Machine-learning estimates for real and hypothetical materials

1. (110) cubic Co2RuSn surface (space group Fm-3m, #225): ML-DFT (r2SCAN) work function 4.67 eV